Machine-learning estimates for possibly hypothetical materials (not simulated directly)

With ML-HSE06 with spin–orbit coupling, we obtain for the interface of In0.3125Ga0.6875As with AlAs0.6875P0.3125, strained to In0.1875Al0.8125P (001) (remark: this method failed a lab check) a band offset VBM(In0.3125Ga0.6875As) − VBM(AlAs0.6875P0.3125) of 0.91 eV.
Calculations on the interface of Zn0.375Cd0.625Se with In0.625Al0.375P0.6875Sb0.3125, strained to InP (110) with ML-HSE06 with spin–orbit coupling (remark: this method failed a lab check) yield a band offset VBM(Zn0.375Cd0.625Se) − VBM(In0.625Al0.375P0.6875Sb0.3125) of -0.89 eV.